Within ML-r²SCAN+rVV10, the (310) surface of Ba8P4S3 [C2/m] is found to have a specific surface energy of 0.55 J/m².